Estimated by a model fitted to DFT

## R3̄m Bi₂Te₂Se (0001) on P6₃mc ZnS (0001)A [4H polytype]
ML-r2SCAN+rVV10 results
separation work: 0.3 J/m2

## Pnma NiSi(001) on Fm-3m ZrB12(100)
ML-r2SCAN+rVV10 results
separation work: 3.2 J/m2

## Fm3̄m Cu (111) on P6₂22 CrSi₂ (101̄0)
ML-r2SCAN+rVV10 results
remark: this method failed a lab check: work of separation
separation work: 3 J/m2

## V(110) on V2C(110) (ζ-Fe2N structure)
ML-r2SCAN+rVV10 results
remark: this method has passed no lab check, and failed one on pairs that react
ideal work of separation (W_sep): 5 J/m2

## R3̄m SrSn₂As₂ (0001) on P3̄m1 TiTe₂ (0001)
ML-r2SCAN+rVV10 results
separation work: 0.4 J/m2

## I4₁md TaP (103) on Cmcm ZrSi₂ (021)
ML-r2SCAN+rVV10 results
separation work: 2.1 J/m2

## Fm3̄m Ni (111) on P6₄22 TaSi₂ (0001)
ML-r2SCAN+rVV10 results
separation work: 4.7 J/m2

## P6₃mc BeO (112̄0) on R3̄m Ca₂AsI (101̄4)
ML-r2SCAN+rVV10 results
separation work: 0.5 J/m2

## Pm3̄m Fe₄N (110) on F4̄3m ZnS (110)
ML-r2SCAN+rVV10 results
remark: this method failed a lab check: work of separation
separation work: 2.2 J/m2

## Aea2 Si₂CN₄ (100) on Fm3̄m BaSe (100)
ML-r2SCAN+rVV10 results
separation work: 0.8 J/m2

## P6₃/mmc Ho (0001) on I4₁md TaAs (101)
ML-r2SCAN+rVV10 results
separation work: 3.7 J/m2

## P4₂/nmc HfO₂ (001) on Pm3̄m CsAu (110)
ML-r2SCAN+rVV10 results
separation work: 0.6 J/m2

## Pa-3 RuTe2(111) on F-43m AgI(111)A
ML-r2SCAN+rVV10 results
separation work: 0.9 J/m2

## P4/nmm LiOH (001) on Pnma SrCO₃ (101)
ML-r2SCAN+rVV10 results
separation work: 0.4 J/m2

## P213 CoSi(100) on P63mc BeO(10-10)
ML-r2SCAN+rVV10 results
remark: this method failed a lab check: work of separation
separation work: 0.9 J/m2

## P212121 GeF2(101) on Pmc21 AlGaN2(010) [wurtzite (10-10)]
ML-r2SCAN+rVV10 results
separation work: 1.2 J/m2

## I4/mmm Gd₂BiO₂ (001) on Fm3̄m ErSb (100)
ML-r2SCAN+rVV10 results
separation work: 1.7 J/m2

## film of Sc (0001) on C40-type TaSi₂ (101̄1)
ML-r2SCAN+rVV10 results
remark: this method has passed no lab check, and failed one on pairs that react
ideal work of separation (W_sep): 3.3 J/m2

## Pnma BaI₂ (001) on Pn3̄m Cu₂O (111)
ML-r2SCAN+rVV10 results
separation work: 0.9 J/m2

## P2₁/c Pd₇Se₂ (001) on P2₁/m ZrS₃ (001)
ML-r2SCAN+rVV10 results
remark: this method failed a lab check: work of separation
separation work: 0.7 J/m2

## Pnma Sr₂Si (001) on P6₃mc GaN (101̄0)
ML-r2SCAN+rVV10 results
separation work: 1.5 J/m2

## film of Pd (111) on caesium chloride-type RuSi (110)
ML-r2SCAN+rVV10 results
remark: this method has passed no lab check, and failed one on pairs that react
ideal work of separation (W_sep): 4.1 J/m2

## R3̄c Ni₃C (112̄3) on Fd3̄m C (100)
ML-r2SCAN+rVV10 results
remark: this method failed a lab check: work of separation
separation work: 4.2 J/m2

## film of Be (0001) on α-MoB-type MoB (112)
ML-r2SCAN+rVV10 results
remark: this method has passed no lab check, and failed one on pairs that react
ideal work of separation (W_sep): 3.6 J/m2